These calculated values have been blurred a little, so none is exact.

The entry for tin sitting on aluminum or gallium sites where the AlN layer meets the underlying GaN(0001) (0.71×10¹⁴ per cm²) records the approximate r2SCAN segregation energy (from the interior of GaN) as about 0.3 eV.
The short answer is that the approximate r²SCAN+rVV10 with HSE06 band edges hole barrier from the lower sheet into the upper for a BiOCl/TiNBr heterobilayer (remark: this method failed a lab check: barrier for holes) is about 1.01 eV.
For the (Ta_Hf + Ca_Hf) complex in monoclinic hafnium dioxide (P2₁/c, monoclinic), the transition level above valence band (-2/-3) at the approximate r2SCAN level of theory is 4.77 eV.
In the approximate r2SCAN description of the (Hf_Al + Cl_O) complex in alpha-aluminium oxide (R3̄c, rhombohedral), the lowest energy found relative to the nearest pair (charge +2, 3.43 Å apart) is about -0.09 eV.
The approximate r2SCAN functional places the migration barrier (in all three dimensions) for Alᵢ diffusion in zinc-blende indium(III) phosphide (F4̄3m, cubic, singly positive) at 0.93 eV.
Applied to a Zr₃Pd electrode on a-Al₂O₃ (remark: a learned potential made the glass), approximate r2SCAN gives the unrelaxed work of separation as about 3.84 J/m².
Our approximate r²SCAN+rVV10 estimate of the unrelaxed work of separation for the Zn(0001)/monolayer PtSe₂ junction is about 0.54 J/m².
Turning to Arᵢ diffusion in zinc-blende boron arsenide (F4̄3m, cubic, net charge 0), the approximate HSE06 migration barrier (in all three dimensions) amounts to 1.70 eV.
